triclinic MgGe2O5 in P-1, no. 2; ML-r²SCAN; high-frequency dielectric constant 3.5
rhombohedral ZrP2Se6 in R3, no. 146; ML-r²SCAN; r2SCAN-calculated ε_inf 7.2
TiSnCl6 in R-3; ML-r2SCAN and r2SCAN+rVV10; high-frequency dielectric constant 5.8
triclinic MgLi4Ge2S7 in P-1, no. 2; ML-r²SCAN; r2SCAN-calculated ε_inf 4.3
monoclinic Mo4AlNb4Sc3O28 in C2/c, no. 15; ML-r²SCAN; r2SCAN-calculated ε_inf 4.3
monoclinic SnHf4Ra2Br6O9 in P2_1/c, no. 14; ML-B3LYP; high-frequency dielectric constant 3.6
C11H4O3S2 in P1; ML-r²SCAN; high-frequency dielectric constant 3.8
Li3Ta4O12 in P1; ML-HSE06; high-frequency dielectric constant 4.6
monoclinic C10H19NO in P2_1, no. 4; ML-r²SCAN; high-frequency dielectric constant 2.4
orthorhombic Pb2S3 in Cmcm, no. 63; ML-HSE06; high-frequency dielectric constant 10
monoclinic SnAl2MgNa4O8 in C2, no. 5; ML-HSE06; high-frequency dielectric constant 2.9
orthorhombic CoC2N4H2 in Pnnm, no. 58; ML-r²SCAN; high-frequency dielectric constant 3.7
rhombohedral GaLuO3 in R3c, no. 161; ML-r²SCAN; high-frequency dielectric constant 4.1
rhombohedral IrMg6KO6 in R-3m, no. 166; ML-HSE06; high-frequency dielectric constant 4.0
monoclinic BiLaO3 in C2, no. 5; ML-r²SCAN; high-frequency dielectric constant 4.4
triclinic Zn2Sr4Si4S7O7 in P1, no. 1; ML-r²SCAN; r2SCAN-calculated ε_inf 3.7
BaAlUO5 in C2/c; ML-HSE06; high-frequency dielectric constant 3.6
Zr2HgPd3F18 in C2; ML-r²SCAN; r2SCAN-calculated ε_inf 3.4
tetragonal AlBe2PN4 in I-4, no. 82; ML-r²SCAN; r2SCAN-calculated ε_inf 4.3
tetragonal AcOAt in P4/nmm, no. 129; ML-r²SCAN; high-frequency dielectric constant 4.8
monoclinic Hf7TiGe16N32 in C2, no. 5; ML-r²SCAN; r2SCAN-calculated ε_inf 6.4
SrCuTeO5 in C2/c; ML-HSE06; high-frequency dielectric constant 3.7
manganotapiolite (MnTa2O6); ML-HSE06, on the structure from r2SCAN+U; high-frequency dielectric constant 4.7
cubic Zn3Mg9Te4Se8 in P-43m, no. 215; ML-HSEsol; high-frequency dielectric constant 5.0